Estimates for ideal, clean interfaces

{"compound": "orthorhombic PtGeSe(010) deposited on orthorhombic OsP2(101)", "method": "ML-predicted r2SCAN+rVV10", "separation work [J/m²]": 2.24}
{"compound": "fcc Pd(110) deposited on rhombohedral BiI3(01-12)", "method": "ML-predicted r2SCAN+rVV10", "remark": "this method failed a lab check: work of separation", "separation work [J/m²]": 1.86}
{"compound": "Im-3m W(110) on Fd-3m TiW(100) [bcc (100)]", "method": "ML-predicted r2SCAN+rVV10", "separation work [J/m²]": 4.99}
{"compound": "layered LiNbO2(0001) deposited on orthorhombic LaFeO3(110)", "method": "ML-predicted r2SCAN+rVV10", "separation work [J/m²]": 1.62}